Al5 Bi1 Nb9 P16 in Amm2
functional: ML-DFT-PBEsol
ρ(300 K): 65 micro-ohm cm